Machine-learning estimates, not calculations

Compound & Space group & Case & Functional & Remark & Result \\
\hline
bulk 2H-MoS2 & - & extra, interstitial nickel atom beside an extra, interstitial manganese atom & ML-estimated HSE06 & shallow levels aren't counted & transition level above valence band (+2/+1) 0.73 eV \\
Al2O3 & - & Re(Al) diffusing via V(Al) carrying total charge -1, corundum & ML-r2SCAN & - & long-range migration barrier 3.21 eV \\
wurtzite BeO & - & Cu on Be's site next to interstitial Be & ML-HSE06 & - & binding energy (positive if they attract) (Fermi level at mid-gap) 2.87 eV \\
rhombohedral LiTaO3 & - & Mn on interstitial sites, q = 0 & surrogate r2SCAN & - & migration barrier 0.85 eV \\
monoclinic HfO2 & - & O substituting for Hf with an extra O atom between lattice sites as its nearest neighbour & surrogate HSE06 & shallow levels aren't counted & -4/-6 level, VBM-referenced 4.81 eV \\
rutile TiO2 & - & complex of Fe on the Ti site and Ti on the O site & ML-HSE06 & shallow levels aren't counted & transition level above valence band (+7/+6) 0.13 eV \\
ZrO2 & P21/c & vacancy-assisted N on O sites (with V_O) carrying total charge +3, monoclinic & ML-r2SCAN & - & migration barrier 1.79 eV \\
diamond cubic Si & Fd-3m & one Ni atom in place of a host Si atom next to Pt occupying one Si site & ML-predicted HSE06 & shallow levels aren't counted & 0/-1 ionization level above the VBM 0.8 eV \\
fluorite CaF2 & - & substitutional Cd on the Ca site in the first coordination shell of Sn at a site normally held by Ca & surrogate HSE06 & - & fixed-charge binding energy (q = -4) -0.5 eV \\
diamond & - & Hf on the C sublattice in the first coordination shell of substitutional Be on the C site & ML-predicted HSE06 & - & binding energy of the complex formed via Be_C(0) + Hf_C(0) → Be_C–Hf_C(0) 4.79 eV \\
WS2 & P63/mmc & mobile interstitial Cl [-1], bulk 2H & ML-estimated r2SCAN & - & migration barrier 1.08 eV \\
zinc-blende GaAs & - & Si on As's site next to interstitial C & ML-estimated HSE06 & - & complex binding energy for total charge -1 0.58 eV \\
wurtzite AlN & - & single Sc atom replacing Al as a nearest neighbour of substitutional Mn on the Al site & surrogate HSE06 & - & reaction energy gain for Mn_Al(+2) + Sc_Al(0) → Mn_Al–Sc_Al(+2) 0.04 eV \\
β-Si3N4 & - & Se occupying one N site as a nearest neighbour of the Ti-on-Si substitution & ML-estimated HSE06 & shallow levels aren't counted & ε(-1/-2) referenced to the valence band edge 5.54 eV \\
α-quartz SiO2 & P3221 & Li at an interstitial site adjacent to the Ge-on-Si substitution & estimated HSE06 & - & binding energy of the pair in charge state -1 2.65 eV \\
3C-SiC & - & Mo_int carrying total charge +4 & ML-estimated r2SCAN & - & migration barrier 2.99 eV \\